Sb$_{12}$HfO$_{20}$ (I-4, #82) / ML-HSE06 / ΔE$_f$ -1.41 eV per atom